Surrogate-model predictions

ML-predicted r²SCAN+rVV10 predicts that the yttrium(0001)/pentatungsten trisilicide (101) interface (remark: this method has passed no lab check, and failed one on pairs that react) has a W_sep of 3.55 J/m².

ML-predicted r²SCAN+rVV10 predicts that Pd(111) on B-ended NbB2(0001) (aluminium diboride structure) (remark: this method has passed no lab check, and failed one on pairs that react) has a W_sep of 4.22 J/m².

ML-predicted r²SCAN+rVV10 predicts that a bcc vanadium(100)/orthorhombic CaTi2O4(010) junction has a W_sep of 3.24 J/m².

ML-predicted r²SCAN+rVV10 gives an orthorhombic Ru5Si3(010)/half-Heusler YNiSb(110) junction (remark: this method failed a lab check: work of separation) a W_sep of 2.89 J/m².

ML-predicted r²SCAN+rVV10 predicts that a fcc platinum(110)/cubic Ba3SnO(111) junction has a W_sep of 3.39 J/m².

ML-predicted r²SCAN+rVV10 predicts that an orthorhombic Pd3B(010)/hexagonal Ru2B3(10-12) junction has a W_sep of 3.42 J/m².

ML-predicted r²SCAN+rVV10 predicts that P63/mmc Nb2AlC(0001) on P42/mnm CrO2(110) has a W_sep of 3.92 J/m².

ML-predicted r²SCAN+rVV10 predicts that Pmmn Cu3Sn(001) on I4/mcm TlInSe2(110) (remark: this method failed a lab check: work of separation) has a W_sep of 0.65 J/m².

ML-predicted r²SCAN+rVV10 gives a titanium disilicide (010) [Cmcm]/orthorhombic platinum silicide (011) junction a W_sep of 2.89 J/m².

ML-predicted r²SCAN+rVV10 predicts that a B2 ErMg(110)/monoclinic strontium dialuminate (001) junction (remark: this method failed a lab check: work of separation) has a W_sep of 2.03 J/m².

ML-predicted r²SCAN+rVV10 gives a hexagonal YCu5(11-21)/orthorhombic magnesium tetraboride (101) junction (remark: this method failed a lab check: work of separation) a W_sep of 2.74 J/m².

ML-predicted r²SCAN+rVV10 predicts that a cubic SrPd2(111)/hexagonal lanthanum(0001) junction has a W_sep of 2.25 J/m².

ML-predicted r²SCAN+rVV10 predicts that P6/mmm YGa2(11-20) on R-3 ZnGeO3(0001) (remark: this method failed a lab check: work of separation) has a W_sep of 1.54 J/m².

ML-predicted r²SCAN+rVV10 gives a cubic lanthanum monosulfide (100)/trigonal dititanium oxide (01-11) junction a W_sep of 1.32 J/m².

ML-predicted r²SCAN+rVV10 predicts that a cubic Sc3InN(110)/B2 VTc(110) junction has a W_sep of 2.85 J/m².

ML-predicted r²SCAN+rVV10 predicts that an orthorhombic Nb2B3(010)/cubic gallium nitride (110) junction (remark: this method failed a lab check: work of separation) has a W_sep of 3.44 J/m².

ML-predicted r²SCAN+rVV10 gives the rhodium(111)/zirconium disilicide (001) interface (remark: this method has passed no lab check, and failed one on pairs that react) a W_sep of 4.49 J/m².

ML-predicted r²SCAN+rVV10 predicts that an A15 Nb3Au(100)/chalcopyrite CuBS2(101) junction (remark: this method failed a lab check: work of separation) has a W_sep of 2.71 J/m².

ML-predicted r²SCAN+rVV10 predicts that F-43m BN(110) on R-3m NaHF2(11-20) has a W_sep of 0.74 J/m².

ML-predicted r²SCAN+rVV10 predicts that an orthorhombic copper germanide (100)/chalcopyrite CuBS2(103) junction (remark: this method failed a lab check: work of separation) has a W_sep of 1.02 J/m².

ML-predicted r²SCAN+rVV10 gives a tetragonal platinum(II) sulfide (110)/rhombohedral CaPdF6(11-20) junction a W_sep of 0.91 J/m².

ML-predicted r²SCAN+rVV10 gives R-3c Ti2O3(11-20) on Pmmn Ag3Sn(001) a W_sep of 1.04 J/m².

ML-predicted r²SCAN+rVV10 predicts that a tetragonal titanium trialuminide (001)/hexagonal zinc oxide (11-20) junction (remark: this method failed a lab check: work of separation) has a W_sep of 2.71 J/m².

ML-predicted r²SCAN+rVV10 gives an α-Cr2O3(01-12)/orthorhombic Li2PdO2(011) junction a W_sep of 1.24 J/m².

ML-predicted r²SCAN+rVV10 predicts that an orthorhombic hafnium monosilicide (210)/cubic YIr2(100) junction has a W_sep of 4.17 J/m².

ML-predicted r²SCAN+rVV10 gives an orthorhombic antiperovskite Sr3SiO(010)/rhombohedral aluminum fluoride (01-12) junction a W_sep of 1.44 J/m².

ML-predicted r²SCAN+rVV10 gives a hexagonal aluminum nitride (11-20)/rhombohedral manganese titanate (01-12) junction a W_sep of 3.12 J/m².

ML-predicted r²SCAN+rVV10 predicts that a hexagonal dysprosium(0001)/cubic scandium trialuminide (111) junction has a W_sep of 2.35 J/m².

ML-predicted r²SCAN+rVV10 gives a L12 ScRh3(100)/stannite Cu2CdSnTe4(001) junction (remark: this method failed a lab check: work of separation) a W_sep of 2.56 J/m².

ML-predicted r²SCAN+rVV10 predicts that a rhombohedral antimony triiodide (01-12)/tetragonal Si3Ge(110) [diamond structure (100)] junction has a W_sep of 1.49 J/m².

ML-predicted r²SCAN+rVV10 gives Pm-3m VIr3(111) on Pm-3m HoHg(110) a W_sep of 3.42 J/m².

ML-predicted r²SCAN+rVV10 gives the lanthanum(111)/lead tungstate (101) interface (remark: this method failed a lab check: a work of adhesion's change between two substrates) a W_sep of 1.64 J/m².